Properties predicted by machine learning:

ML-DFT (r2SCAN) predicts that amorphous Si19.8Ta13.2O55.6N11.4 (remark: a learned potential made the glass) has a static dielectric constant ε_0 of 8.8.